Estimates for ideal, clean interfaces

{"compound": "Os(0001) on N-ended Ti3AlN(001) (antiperovskite structure)", "method": "surrogate r2SCAN+rVV10", "remark": "this method has passed no lab check, and failed one on pairs that react", "interfacial cleavage energy [J/m²]": 4.49}
{"compound": "V(110) on LiNbO3(11−20) (lithium niobate structure)", "method": "surrogate r2SCAN+rVV10", "remark": "this method failed a lab check: a work of adhesion's change between two substrates", "interfacial cleavage energy [J/m²]": 2.99}
{"compound": "Pm (0001) deposited on Nb₃Te (111)", "method": "surrogate r2SCAN+rVV10", "work of separation (WoS) [J/m²]": 2.88}
{"compound": "V (110) bonded to C49-type TiSi₂ (010)", "method": "surrogate r2SCAN+rVV10", "remark": "this method has passed no lab check, and failed one on pairs that react", "interfacial cleavage energy [J/m²]": 5}
{"compound": "Mg (0001) deposited on cubic CuI (111)B", "method": "surrogate r2SCAN+rVV10", "remark": "this method failed a lab check: work of separation", "work of separation (WoS) [J/m²]": 0.4}
{"compound": "Mo₂GaC (101̄0) deposited on LiGa (110)", "method": "surrogate r2SCAN+rVV10", "work of separation (WoS) [J/m²]": 1.81}
{"compound": "Tl (0001) bonded to CaTiO₃ (100)", "method": "surrogate r2SCAN+rVV10", "remark": "this method failed a lab check: a work of adhesion's change between two substrates", "interfacial cleavage energy [J/m²]": 0.47}
{"compound": "Ba(110) on ZrC(001) (rock salt structure)", "method": "surrogate r2SCAN+rVV10", "remark": "this method has passed no lab check, and failed one on pairs that react", "interfacial cleavage energy [J/m²]": 1.14}
{"compound": "Co₂MnGa (110) deposited on BaMoO₃ (110)", "method": "surrogate r2SCAN+rVV10", "work of separation (WoS) [J/m²]": 2.06}
{"compound": "CeO₂ (110) deposited on Gd₂O₃ (110)", "method": "surrogate r2SCAN+rVV10", "work of separation (WoS) [J/m²]": 2.45}
{"compound": "HfRu (110) deposited on Hf₂Si (001)", "method": "surrogate r2SCAN+rVV10", "work of separation (WoS) [J/m²]": 4.01}
{"compound": "RbErO₂ (0001) deposited on BaGeO₃ (001)", "method": "surrogate r2SCAN+rVV10", "work of separation (WoS) [J/m²]": 0.33}
{"compound": "InTe (100) deposited on Pd₃Sn (100)", "method": "surrogate r2SCAN+rVV10", "work of separation (WoS) [J/m²]": 2.17}
{"compound": "Co₂FeGa (100) deposited on MgIn₂S₄ (100)", "method": "surrogate r2SCAN+rVV10", "remark": "this method failed a lab check: work of separation", "work of separation (WoS) [J/m²]": 1.89}
{"compound": "NaH (100) deposited on BaSnO₃ (100)", "method": "surrogate r2SCAN+rVV10", "work of separation (WoS) [J/m²]": 1.4}
{"compound": "Ag (100) deposited on CaAgAs (101̄0)", "method": "surrogate r2SCAN+rVV10", "remark": "this method failed a lab check: work of separation", "work of separation (WoS) [J/m²]": 1.72}
{"compound": "Sr₄As₂O (001) deposited on SrMoO₄ (101)", "method": "surrogate r2SCAN+rVV10", "work of separation (WoS) [J/m²]": 0.9}
{"compound": "ZrIr₃ (111) deposited on Co₂MnAl (110)", "method": "surrogate r2SCAN+rVV10", "work of separation (WoS) [J/m²]": 4.7}
{"compound": "Ta₂N (101̄0) deposited on LaRu₂ (111)", "method": "surrogate r2SCAN+rVV10", "work of separation (WoS) [J/m²]": 3.58}
{"compound": "ZrW₂ (110) deposited on RuO₂ (101)", "method": "surrogate r2SCAN+rVV10", "work of separation (WoS) [J/m²]": 5.13}
{"compound": "ThN (110) deposited on V₈N (100)", "method": "surrogate r2SCAN+rVV10", "work of separation (WoS) [J/m²]": 3.23}
{"compound": "NbB₂ (0001) deposited on c-BN (100)", "method": "surrogate r2SCAN+rVV10", "remark": "this method failed a lab check: work of separation", "work of separation (WoS) [J/m²]": 4.59}
{"compound": "Ba₂PdF₆ (100) deposited on CuCrO₂ (11̄02)", "method": "surrogate r2SCAN+rVV10", "work of separation (WoS) [J/m²]": 1.57}
{"compound": "Bi (0001) bonded to WO₂ (100)", "method": "surrogate r2SCAN+rVV10", "remark": "this method has passed no lab check, and failed one on pairs that react", "interfacial cleavage energy [J/m²]": 0.67}